ML-r2SCAN+U on a learned potential's paths gives Ra vacancy (Vac_Ra) diffusion in radium manganese oxide Ra₄Mn₃O₁₀ (space group Cmce, #64) (ion charge: 2, path: the easiest) a migration barrier of 1.90 eV. ML-r2SCAN+rVV10 gives the (100) facet of sodium hafnium selenide Na₂HfSe₃ (space group P2₁/c, #14) an ionization potential of 3.75 eV. ML-r2SCAN gives Li and Ta on each other's sites in LiTa3O8 (space group P21/c) (charge: 0) an energy to exchange two nearby atoms of 1.81 eV. ML-r2SCAN+rVV10 with HSE06 band edges gives Fm-3m NaBr(100) on I4/mmm Bi2O2Se(103) a valence offset (film less substrate) of -1.37 eV. ML-HSE06 + SOC predicts that AlAs0.5Sb0.5/Hg0.25Zn0.75Te on GaSb(110) (remark: this method failed a lab check) has an electron barrier from the first layer into the second of -0.07 eV. ML-r2SCAN with HSE06 band edges gives RhSn in contact with diamond (100) (remark: this method failed a lab check) an electron barrier of 4.56 eV. ML-r2SCAN+rVV10 with HSE06 band edges predicts that F4̄3m HoNiSb (100) contacted by I4/mmm Mn₂Au (001) (remark: this method failed a lab check; 4f levels left out) has an electron barrier of 0.20 eV. an ML model of a dielectric-dependent hybrid + SOC predicts that a β-AlGaO₃/β-AlIn₀.₅Ga₀.₅O₃ heterostructure (substrate: β-In₀.₂₅Ga₁.₇₅O₃(001)) (remark: this method failed a lab check) has a hole barrier from the first layer into the second of -0.07 eV. ML-r2SCAN predicts that Al₂ZnIr₂MnV₂ (space group P4̄m2, #115) has a plasma frequency of 2.14 eV. ML-r2SCAN predicts that the (103) surface of Eu4P2O (space group I4/mmm) has an adsorption energy of H by r2SCAN of -0.51 eV. an ML model of a dielectric-dependent hybrid + SOC gives LaGaO3/BiScO3 on KNbO3(001) (remark: this method failed a lab check) a hole barrier from the first layer into the second of -0.90 eV. ML-r2SCAN+U and HSE06 gives the manganese iron copper fluoride Mn₃FeCu₂F₁₈ (space group Pnma, #62) a static dielectric constant of 6.7. ML-r2SCAN gives BaZr in contact with amorphous HfO₂, with 7 interfacial O atoms per nm² (remark: a learned potential made the glass) a unrelaxed work of separation of 2.88 J/m². ML-r2SCAN with HSE06's shift gives non-crystalline Se₀.₈₉Ag₀.₁₁ (remark: a learned potential made the glass; this method failed a lab check) a predicted Tauc gap of 0.94 eV. ML-RPBE predicts that the (112̄1) facet of yttrium platinum antimonide Y₆PtSb₂ (space group P6̄2m, #189) has an adsorption energy of N by RPBE of -2.74 eV. ML-r2SCAN predicts that the scandium indium phosphide ScIn₂P₃ (space group Imm2, #44) has a formation energy of -0.63 eV per atom. an ML model of a dielectric-dependent hybrid + SOC gives a SrHf₀.₅Ti₀.₅O₃/Sr₀.₅Pb₀.₅SnO₃ heterostructure (substrate: SrTiO₃(001)) (remark: this method failed a lab check) an electron barrier from the first layer into the second of -0.60 eV. ML-r2SCAN gives crystalline VN in contact with amorphous HfSiO₄ (remark: a learned potential made the glass; this method failed a lab check) an effective work function of 4.34 eV. ML-r2SCAN+rVV10 predicts that a F4̄3m NbFeSb (110)/R3̄m SnSb₂Te₄ (0001) junction (remark: this method failed a lab check) has a work of separation of 1.35 J/m². ML-r2SCAN+U gives (NH4)2RbFeF6 (space group Fm-3m) a formation energy of -1.60 eV per atom. ML-r2SCAN+U predicts that CoTe2N5 (space group Pnma) has a bulk modulus of 44.8 GPa. ML-r2SCAN predicts that Rh-doped Pd at 750 K has a free energy of segregation to grain boundaries of -0.11 eV. ML-r2SCAN gives intermetallic SrZn₁₁Ga (space group C2/m, #12) a plasma frequency of 5.75 eV. ML-r2SCAN+D3 gives non-crystalline S₀.₆₈Si₀.₃₂ (remark: a learned potential made the glass) a formation energy of -0.62 eV/atom. ML-r2SCAN+rVV10 with HSE06 band edges gives ML GaSe supported on Hf (101̄0) (remark: this method failed a lab check) an electron barrier of 1.77 eV. ML-r2SCAN+rVV10 gives the actinium selenide Ac₂Se₃ (space group P2₁/m, #11) a mean electron effective mass of 0.58 electron masses. ML-r2SCAN+U+rVV10 gives the zinc manganese oxide ZnMn₂O₈ (space group P3̄, #147) a predicted band gap of 1.87 eV. ML-r2SCAN+rVV10 predicts that a P2/c ScNbO₄ (111̄)/C2/c Bi₂Se₃O₁₀ (110) junction (remark: this method failed a lab check) has a work of separation of 0.73 J/m². an ML model of the study of adsorption in HSE06+D4 (starting from r2SCAN's structures) gives Cu₂SrGe₂O₇(110) surface (space group Pnma, #62) an adsorption energy of CO by HSE06+D4 of -0.74 eV. ML-r2SCAN gives intermetallic La₂Pt₂Pd₃ (space group C2/m, #12) a plasma frequency of 3.15 eV. an ML model of the study of adsorption in HSE06 (starting from r2SCAN's structures) predicts that the (111̄) facet of sodium titanium nitride Na₅Ti₁₂N₂₀ (space group C2/m, #12) has an adsorption energy of O by HSE06 of 0.60 eV. ML-r2SCAN+rVV10, quasi-harmonic to first order gives ordered Sn₀.₇₅Ge₀.₂₅S (space group R3m, #160) a mean linear thermal expansion at 300 K by r2SCAN of 12.9 10⁻⁶/K.